Surrogate-model predictions for known or invented materials (not simulated directly):

ML-r2SCAN+rVV10 gives a-Hf₀.₄₃Y₀.₂₃Ti₀.₂La₀.₁₄O₁.₈₁₅ (remark: a learned potential made the glass) an elastic modulus (E) of 122 GPa.
ML-r2SCAN+rVV10 gives a-In₃₂S₂₅Sn₁₄Te₂₉ (remark: a learned potential made the glass) an elastic modulus (E) of 31.2 GPa.
ML-r2SCAN gives Al₁₂Co₂₂Fe₄₄Ge₂₂ amorphous alloy (remark: a learned potential made the glass; the modulus is about 15% above a fully relaxed glass's) an elastic modulus (E) of 132 GPa.
ML-r2SCAN+rVV10 gives a-As₆Ge₃₉Se₅₅ (remark: a learned potential made the glass) an elastic modulus (E) of 23.5 GPa.
ML-r2SCAN+rVV10 gives a-In₀.₈₂La₀.₁₈OxNy (N/(N+O) = 0.31) (remark: a learned potential made the glass) an elastic modulus (E) of 95 GPa.
ML-r2SCAN+rVV10 predicts that amorphous Zn55N23Nb22 oxide (remark: a learned potential made the glass) has an elastic modulus (E) of 75 GPa.
ML-r2SCAN predicts that Co₆₉Cu₃Fe₁₅Ta₁₃ amorphous alloy (remark: a learned potential made the glass; the modulus is about 15% above a fully relaxed glass's) has an elastic modulus (E) of 164 GPa.
ML-r2SCAN+rVV10 predicts that Ni amorphous alloy (density 3.219 g/cm³) (remark: a learned potential made the glass) has an elastic modulus (E) of 284 GPa.